Estimates, from a fitted model

For each compound: ML-estimated band gap E_g [electron-volts]; ML-estimated Debye temperature [kelvins]; ML-estimated incompressibility [GPa]; ML-estimated formation enthalpy [eV atom⁻¹]; ML-estimated volume per atom [Å³ per atom]
Y₂H₀.₁₂O₂.₈₈ | 5.62 485 146 -3.86 14.58
Zn₀.₉₈Mg₀.₀₂Ga₂Se₄ (zinc magnesium gallium selenide) | 2.44 260 47.0 -0.80 23.8
Dy3Al0.5Sn0.06Si0.94S7 | 2.58 305 74 -1.86 20.9
InAs₀.₈₅P₀.₁₅ | 0.50 248 60 -0.31 27.5
Ge₀.₈Si₀.₂C | 2.70 756 194 0.08 11.72
SnO0.24S1.76 | 2.01 248 35.8 -0.62 22.1
NaSr3VO6 | 3.17 407 78 -2.91 14.53
NbPO₄ | 3.09 454 60 -2.65 12.68